{"formula": "orthorhombic MgB4(100)/hexagonal Mg(0001) interface", "xc": "ML-r²SCAN+rVV10", "remark": "this method failed a lab check", "work of separation W_sep [J m-2]": 1.36}